Compound, Theory, Interface dipole potential step ΔV [eV]
PbSe(100) (Fm-3m)/Bi12GeO20(100) (I23), ML-r2SCAN+rVV10, 0.4
TaP(001) (I41md)/BN(110) (F-43m), ML-r2SCAN+rVV10, -0.8
NaCl(110) (Fm-3m)/MoO3(100) (Pnma), ML-r2SCAN+rVV10, -0.1
Co2FeAl(111) (Fm-3m)/BaO2H2(001) (P21/c), ML-r2SCAN+rVV10, 2.7
"InGaSb2(100) (P-4m2) [zincblende (110)]/Cu2ZnSnS4(100) (I-4), lattice match 2", ML-r2SCAN+rVV10, -0.7
IrP3(100) (Im-3)/Ge(111) (Fd-3m), ML-r2SCAN+rVV10, 0.5
"PtSe2(0001) (P-3m1)/Ba2ZnSb2(010) (Ibam), lattice match 2", ML-r2SCAN+rVV10, 2.0
Ba3Nb2O8(0001) (R-3m)/CaAl4O7(11-1) (C2/c), ML-r2SCAN+rVV10, -2.8
Fm-3m Ca(110) on P-3m1 CaMg2N2(0001), ML-r2SCAN+rVV10, 1.0
Cs2Se3(010) (Cmc21)/BaMg2Bi2(0001) (P-3m1), ML-r2SCAN+rVV10, -1.8
CaO2(001) (I4/mmm)/Li2PdO2(011) (Immm), ML-r2SCAN+rVV10, 0.3
PrCd(100) (Pm-3m)/MgCl2(0001) (P-3m1), ML-r2SCAN+rVV10, 0.5
"Cu2GeSe3(010) (Cc)/CdTe(110) (F-43m), lattice match 2", ML-r2SCAN+rVV10, 0.4
Pbcn MgNb2O6(100) on I41/amd TiO2(112), ML-r2SCAN+rVV10, -2.0
Se(10-10) (P3121)/La2Zr2O7(110) (Fd-3m), ML-r2SCAN+rVV10, 0.4
LiI(100) (Fm-3m)/Ca3VN3(001) (Cmcm), ML-r2SCAN+rVV10, 0.5
Pbcn Mo2C(010) on P42/mnm SnO2(110), ML-r2SCAN+rVV10, -1.7
MnGa(101) (P4/mmm)/RuTe2(110) (Pa-3), ML-r2SCAN+rVV10, 0.2
Ni3Se2(10-11) (R32)/Rb2O(111) (Fm-3m), ML-r2SCAN+rVV10, 2.8
MoS2(0001) (R3m)/BeSe(111)A (F-43m), ML-r2SCAN+rVV10, -0.4
SiGe(110) (F-43m)/SiC2N4(111) (Pn-3m), ML-r2SCAN+rVV10, 0.9
Dy2O2Te(103) (I4/mmm)/BaMgF4(010) (Cmc21), ML-r2SCAN+rVV10, 0.9
F-43m CdTe(111)A on R-3 CaPtF6(01-12), ML-r2SCAN+rVV10, -0.5
RuIn3(001) (P42/mnm)/CaCd2Sb2(0001) (P-3m1), ML-r2SCAN+rVV10, 0.2
4H SiC(11-20) on I41/a BaTeO4(112), ML-r2SCAN+rVV10, 0.9
BaZrO3(100) (Pm-3m)/CaMg2N2(0001) (P-3m1), ML-r2SCAN+rVV10, 0.2
F-43m GaP(100) on I-42m Cu2HgGeS4(001), ML-r2SCAN+rVV10, 0.7
KNbO3(010) (Amm2)/ZnSe(110) (F-43m), ML-r2SCAN+rVV10, -1.5
V(100) (Im-3m)/FeAs2(101) (Pnnm), ML-r2SCAN+rVV10, -0.9
I41md NbAs(103) on P63mc BeO(10-10), ML-r2SCAN+rVV10, 0.3
PrOBr(001) (P4/nmm)/CaWO4(001) (I41/a), ML-r2SCAN+rVV10, 0.0
NdSb(100) (Fm-3m)/Ge(111) (Fd-3m), ML-r2SCAN+rVV10, -0.8